Machine-learning estimates, not calculations

{"formula": "Fm-3m ThGe(100) on P4/mmm K2PtCl4(001)", "xc": "ML-r²SCAN+rVV10", "remark": "this method failed a lab check: work of separation", "work of separation [J m⁻²]": 0.8}
{"formula": "I4/mmm WSi2(110) on F-43m GaP(110)", "xc": "ML-r²SCAN+rVV10", "remark": "this method failed a lab check: work of separation", "work of separation [J m⁻²]": 1.7}
{"formula": "I4/mcm W2B(101) on P63mc MgTe(10-10)", "xc": "ML-r²SCAN+rVV10", "remark": "this method failed a lab check: work of separation", "work of separation [J m⁻²]": 1.5}
{"formula": "niobium diboride (0001) (P6/mmm) on cobalt monogermanide (001) (C2/m)", "xc": "ML-r²SCAN+rVV10", "work of separation [J m⁻²]": 4.6}
{"formula": "SrGa4 (101) (I4/mmm) on hafnium nitride (100) (Fm-3m)", "xc": "ML-r²SCAN+rVV10", "work of separation [J m⁻²]": 1.7}
{"formula": "lithium (110) on top of zinc metatitanate (10−14) (ilmenite structure)", "xc": "ML-r²SCAN+rVV10", "remark": "this method failed a lab check: a work of adhesion's change between two substrates", "work of separation [J m⁻²]": 1.9}
{"formula": "gold (110) (Fm-3m) on nickel arsenide (10-11) (P63/mmc)", "xc": "ML-r²SCAN+rVV10", "work of separation [J m⁻²]": 2.1}
{"formula": "LaNi2 (100) (Fd-3m) on samarium (0001) (P63/mmc)", "xc": "ML-r²SCAN+rVV10", "work of separation [J m⁻²]": 2.4}
{"formula": "Ge2ON2 (100) (Cmc21) on Cs2PtC2 (10-10) (P-3m1)", "xc": "ML-r²SCAN+rVV10", "work of separation [J m⁻²]": 1.1}
{"formula": "Zr5Al3C (10-10) (P63/mcm) on hafnium digermanide (010) (Cmcm)", "xc": "ML-r²SCAN+rVV10", "work of separation [J m⁻²]": 3.1}
{"formula": "Pm-3m LaPd3(110) on I4/m Ti5Se4(110)", "xc": "ML-r²SCAN+rVV10", "work of separation [J m⁻²]": 1.8}
{"formula": "C2/m NbSb2(20-1) on R-3c LaAlO3(10-14)", "xc": "ML-r²SCAN+rVV10", "remark": "this method failed a lab check: work of separation", "work of separation [J m⁻²]": 0.6}
{"formula": "Ge4As2Te7 (0001) (R-3m) on silica (100) (P43212)", "xc": "ML-r²SCAN+rVV10", "work of separation [J m⁻²]": 1.2}
{"formula": "I4/mcm W5Si3(100) on P6/mmm NbAu2(10-11)", "xc": "ML-r²SCAN+rVV10", "work of separation [J m⁻²]": 3}
{"formula": "BST50 (110) (I4mm) [perovskite (100)] on copper cadmium tin sulfide (001) (I-42m)", "xc": "ML-r²SCAN+rVV10", "work of separation [J m⁻²]": 0.9}
{"formula": "dicobalt boride (211) (I4/mcm) on zirconia (001) (P42/nmc)", "xc": "ML-r²SCAN+rVV10", "remark": "this method failed a lab check: work of separation", "work of separation [J m⁻²]": 1.4}